Estimates for ideal, clean interfaces

Task: estimate the ML-r2SCAN+rVV10 result for a tetragonal dimolybdenum boride (211)/tetragonal TiGa3(101) junction.
Answer: work of separation (WoS) 3.89 J/m2

Task: estimate the ML-r2SCAN+rVV10 result for I4/mmm In(101) on Fm-3m Ac(100).
Answer: work of separation (WoS) 1.7 J/m2

Task: estimate the ML-r2SCAN+rVV10 result for Im-3m Fe(110) on Im-3m Nb(110).
Answer: work of separation (WoS) 5.04 J/m2

Q: What does ML-r2SCAN+rVV10 give for the tetragonal zirconia-type zirconia(001)–scandium(0001) interface (remark: this method failed a lab check: a work of adhesion's change between two substrates)?
A: The interfacial cleavage energy is 2.62 J/m2.

Q: What does ML-r2SCAN+rVV10 give for F-43m BAs(111)B on P63/mmc WSe2(0001)?
A: The work of separation (WoS) is 0.39 J/m2.

Task: estimate the ML-r2SCAN+rVV10 result for the lanthanum gallate (010)–osmium(0001) interface (remark: this method failed a lab check: a work of adhesion's change between two substrates).
Answer: interfacial cleavage energy 2.44 J/m2

Task: estimate the ML-r2SCAN+rVV10 result for the strontium fluoride (110)–tantalum(110) interface (remark: this method failed a lab check: a work of adhesion's change between two substrates).
Answer: interfacial cleavage energy 0.75 J/m2

Task: estimate the ML-r2SCAN+rVV10 result for a tetragonal NbIr(101)/cubic terbium nitride (100) junction (remark: this method failed a lab check: work of separation).
Answer: work of separation (WoS) 2.71 J/m2

Task: estimate the ML-r2SCAN+rVV10 result for P63/mmc WB2(10-12) on P-6m2 WC(10-10).
Answer: work of separation (WoS) 4.07 J/m2

Task: estimate the ML-r2SCAN+rVV10 result for a tetragonal dititanium nitride (111)/hexagonal zinc(0001) junction.
Answer: work of separation (WoS) 2.49 J/m2

Q: What does ML-r2SCAN+rVV10 give for P6/mmm FeSn(0001) on Pnma YCrO3(110) (remark: this method failed a lab check: work of separation)?
A: The work of separation (WoS) is 1.77 J/m2.

Task: estimate the ML-r2SCAN+rVV10 result for an orthorhombic Ir3Si4(100)/tetragonal zirconium dihydride (101) junction.
Answer: work of separation (WoS) 3.2 J/m2